Estimates, from a fitted model

Columns: ML-estimated polycrystalline Young's modulus [GPa]; ML-estimated volume per atom [Å³]
Ni4Sn2.97Sb9.03: 105, 22.7
V0.9Al0.1: 152, 14.04
NdAl0.57Si1.43: 120, 21.0
DyZrCo2Sb2: 171, 19.40
Ta0.05V0.95C (Fm-3m): 456, 9.40
Y3ZrZn3: 89, 23.2
Nd2Ti4As4O21: 141, 12.89
Au12Ni: 87, 16.48
LaAl0.38Ni4.62: 158, 14.56
NbVCu: 177, 14.57
HfNbTaTiZrN5: 418, 10.99
Pt0.6Rh0.4: 271, 14.51
Sc0.84Yb1.16Si2O7: 199, 12.12
Al0.8Co6.27Ir0.05W0.88: 269, 11.59
Al5Ir4Pt: 270, 13.64
Bi3S4 (R-3m): 48.3, 25.7